A fitted model's guesses (not first-principles results):

When Ca₃Cd₃S₂O₁₂ (space group No. 61) is calculated with ML-r²SCAN+rVV10, the modulus of elasticity in shear is 45.5 GPa.

We ran an ML model of the study of a defect (r²SCAN+rVV10, against HSE06's band edges) on Al_Zr in ZrO₂ (space group No. 164) (remark: further charges may be stable) and found that its mid-gap defect formation energy in the most favourable chemical-potential limit is 1.02 eV.

When ordered Mg₀.₆Hg₀.₄Se (100) (space group No. 119) is calculated with ML-r²SCAN, the γ_surf is 0.37 J/m².

We ran ML-r²SCAN+U+rVV10 on C₁₄H₁₉NO₅ (111) (space group No. 1) and found that its VBM depth below vacuum is 5.64 eV.

When Mg₆Rh₂Pd (112̄0) (space group No. 164) is calculated with ML-RPBE, the RPBE adsorption energy of OH is -1.22 eV.

We ran ML-r²SCAN+rVV10 on CrO₃ (010) (space group No. 62) and found that its VBM depth below vacuum is 8.90 eV.

When MgCu2-type YNi₂(111) on a trigonal SrMg₂N₂(0001) substrate is calculated with ML-r²SCAN+rVV10 (remark: this method failed a lab check), the work of interfacial separation is 1.93 J/m².

We ran ML-r²SCAN on MoCr₅Ge₂ (space group No. 115) and found that its intraband plasma frequency is 3.70 eV.

We ran ML-HSE on N_O in SrSnO₃ (space group No. 62) (remark: further charges may be stable) and found that its donor level (0/+1) above Ev is 1.35 eV.

We ran ML-r²SCAN+rVV10 with HSE06 band edges on cubic RbH(110) on top of tetragonal Cu₂HgSiTe₄(110) and found that its VBM of RbH relative to Cu₂HgSiTe₄ is -1.11 eV.

When KPaO₂Te (space group No. 99) is calculated with ML-r²SCAN, the mh* is 0.85 m₀.

We ran ML-r²SCAN+rVV10 with HSE06 band edges on the single-layer GeSe/Bi(011̄2) interface (remark: this method failed a lab check) and found that its Schottky barrier height for electrons is 1.00 eV.